Machine-learning estimates, not calculations

* Pnma Cd2GeAs4(100) on R-3m KErTe2(0001): ML-predicted r2SCAN+rVV10 work of separation 0.33 J/m²
* Pm-3m CoAl(110) on P4mm BaTiO3(100): ML-predicted r2SCAN+rVV10 (remark: this method failed a lab check: work of separation) work of separation 2 J/m²